Predictions of a model fitted to DFT for real and hypothetical materials (not calculations):

Formula, Method, Remark, Separation work [J/m^2]
tetragonal NiSi3P4(102) with a fcc Al(100) overlayer, ML-r2SCAN+rVV10, this method failed a lab check, 1.48
"orthorhombic NiSi(001) with a rhombohedral B(10-11) overlayer, coincidence cell 4", ML-r2SCAN+rVV10, this method failed a lab check, 3.47
Pnma SrCaSi(001) on C2/m MgV2O6(001), ML-r2SCAN+rVV10, this method failed a lab check, 1.49
I4/mmm HfH2(101) on P3121 AlPO4(0001), ML-r2SCAN+rVV10, this method failed a lab check, 1.74
hexagonal MoTe2(0001) with a cubic BaF2(111) overlayer, ML-r2SCAN+rVV10, this method failed a lab check, 0.27
hexagonal WSe2(0001) with a cubic ScAs(100) overlayer, ML-r2SCAN+rVV10, this method failed a lab check, 0.38
β′-NbRu(101) with a marcasite-type CuSe2(010) overlayer, ML-r2SCAN+rVV10, this method failed a lab check, 3.24
cubic C(100) with a trigonal SrZn2As2(0001) overlayer, ML-r2SCAN+rVV10, this method failed a lab check, 2.15
monoclinic Y2Si2O7(110) with a hexagonal YB2(10-10) overlayer, ML-r2SCAN+rVV10, this method failed a lab check, 1.71
A15 Nb3Te(110) with an orthorhombic Ca3SiO(110) overlayer, ML-r2SCAN+rVV10, this method failed a lab check, 2.34
I-42d CuInS2(101) on F-43m SiGe(110), ML-r2SCAN+rVV10, this method failed a lab check, 1.54
tetragonal HgI2(001) with a hexagonal InGaO3(0001) overlayer, ML-r2SCAN+rVV10, this method failed a lab check, 0.25
SiO2(100) [P4_12_12] with an orthorhombic Ag2BaSnSe4(100) overlayer, ML-r2SCAN+rVV10, this method failed a lab check, 1.66
marcasite-type OsSb2(101) with a monoclinic SrSiO3(10-1) overlayer, ML-r2SCAN+rVV10, this method failed a lab check, 0.66
cubic Ge(100) with a C15 LuIr2(110) overlayer, ML-r2SCAN+rVV10, this method failed a lab check, 3.34
"tetragonal Sr2TiO4(001) with a cubic CoSi2(110) overlayer, coincidence cell 2", ML-r2SCAN+rVV10, this method failed a lab check, 1.08
rhombohedral AgScO2(0001) with an orthorhombic Co2Si(100) overlayer, ML-r2SCAN+rVV10, this method failed a lab check, 2.74
tetragonal Ni2B(101) with a tetragonal ZrH2(101) overlayer, ML-r2SCAN+rVV10, this method failed a lab check, 3.46
double perovskite Ca3WO6(001) with a bcc Mo(110) overlayer, ML-r2SCAN+rVV10, this method failed a lab check, 1.85
orthorhombic FeAl3Si2(110) with a fluorite-type NiSi2(111) overlayer, ML-r2SCAN+rVV10, this method failed a lab check, 2.24
"fcc Rh(111) with an orthorhombic InGaN2(010) [wurtzite (10-10)] overlayer, coincidence cell 2", ML-r2SCAN+rVV10, this method failed a lab check, 2.85
chalcopyrite AgGaTe2(101) with a hexagonal Zr5Al3C(10-10) overlayer, ML-r2SCAN+rVV10, this method failed a lab check, 1.78
"rhombohedral BaSnF6(10-10) with an orthorhombic CuTe(001) overlayer, coincidence cell 4", ML-r2SCAN+rVV10, this method failed a lab check, 0.18
"fcc Cu(100) with a cubic InAs(110) overlayer, coincidence cell 2", ML-r2SCAN+rVV10, this method failed a lab check, 1.73